Machine-learning estimates for real and hypothetical materials (not simulated directly):

* LaSb₄ScY₂ in P2/m: ML-r2SCAN+rVV10 modulus of elasticity in shear 37.6 GPa
* non-crystalline Al₀.₅₅Si₀.₄₅O₁.₁₀₉N₀.₄₁: ML-r2SCAN with HSE06's shift (remark: a learned potential made the glass; this method failed a lab check) predicted optical band gap (Tauc) 5.38 eV
* film of RuO₂ (100) (P4₂/mnm) on BeS (110) (F-43m): ML-r2SCAN+rVV10 with HSE06 band edges (remark: this method failed a lab check) E_c − E_F at the interface 2.81 eV
* NiO₁₄S₂Te₂Y₂ in P-1: ML-HSE06 hybrid DFT optical dielectric constant 3.16
* In (001)–SnS monolayer interface: ML-r2SCAN+rVV10 with HSE06 band edges (remark: this method failed a lab check) E_c − E_F at the interface 0.81 eV
* non-crystalline Si₄₅N₁₈O₁₁H₂₆ (mass density 2.539 g cm⁻³): ML-r2SCAN+rVV10 (remark: a learned potential made the glass) elastic modulus 125 GPa
* R3m MoS2(0001) on Pbcn Rh2S3(010): ML-r2SCAN+rVV10 (remark: this method failed a lab check) work per unit area to separate the interface into two free surfaces 0.35 J m⁻²
* Rb₂In(AsO₄)₂·6H₂O(10-2) surface in P2₁/c, from the bulk band edges: ML-HSE06 hybrid DFT ionization potential (IP) 7.39 eV
* non-crystalline 58MgO·42HfO₂: ML-r2SCAN+rVV10 (remark: a learned potential made the glass) elastic modulus 138 GPa
* amorphous SiO2/HfO2 with an oxide layer of 75% Zr and 25% Rb: ML-r2SCAN meta-GGA (remark: a learned potential made the glass; this method failed a lab check; the HfO2 is largely crystalline) threshold voltage shift -0.674 V
* Ba₂O₃Sr in Immm, La substitutional on Sr: ML-r2SCAN with HSE06 band edges (remark: further charges may be stable) (+1/0) CTL above the VBM 3.53 eV
* Fe (110) coating on Si-terminated X1 oxyorthosilicate-type La₂SiO₅ (010): ML-r2SCAN+rVV10 (remark: this method failed a lab check) reversible work per unit area to separate the interface into two free surfaces 1.21 J m⁻²
* Ag₃As₂O₇ in R-3m: ML-r2SCAN meta-GGA bulk modulus B 83 GPa
* BiKO₂ in Fdd2, vacancy on the O sublattice, growth conditions giving the lowest defect formation energy: ML-r2SCAN with HSE06 band edges (remark: further charges may be stable) formation energy ΔE_f with the Fermi level at the center of the bandgap 0.59 eV
* ZrNi on top of O-terminated diamond (111): ML-r2SCAN meta-GGA interfacial energy per unit area (γ_int) -6.15 J m⁻²
* NbRu₂ in P6₃/mmc: ML-r2SCAN meta-GGA plasma frequency 3.17 eV
* CrP₂ in Pnnm: ML-r2SCAN meta-GGA (remark: without LO-TO splitting) highest phonon wavenumber at q = 0 (without LO–TO splitting) 479 cm-1
* Tl (0001)–WS₂ monolayer interface: ML-r2SCAN+rVV10 unrelaxed W_sep 0.44 J m⁻²
* NbIr3 on α-Ga2O3(0001): ML-r2SCAN with HSE06 band edges (remark: this method failed a lab check) E_c − E_F at the interface 0.96 eV
* C₄H₇K₃O₁₂P₂ in P-1: ML-r2SCAN+rVV10 m_h* 25.7 m_e
* amorphous Zr68Si20Ta12 oxide: ML-r2SCAN with HSE06's shift (remark: a learned potential made the glass; this method failed a lab check) predicted optical band gap (Tauc) 5.10 eV
* MgSe₂ (110) (Pa-3)/Al₂O₃ (01-12) (R-3c) stack: ML-r2SCAN+rVV10 (remark: this method failed a lab check) work per unit area to separate the interface into two free surfaces 0.86 J m⁻²
* Sr3Ca3NiRuN8 in P4/mmm: ML-r2SCAN meta-GGA plasma frequency 1.77 eV
* In₀.₁₈₇₅Ga₀.₈₁₂₅As₀.₆₈₇₅Sb₀.₃₁₂₅/AlAs₁₋ₓSbₓ (x = 0.8125), strained to GaSb (001): ML-HSE06+SOC (remark: this method failed a lab check) barrier height for electrons going from the first layer to the second layer 1.01 eV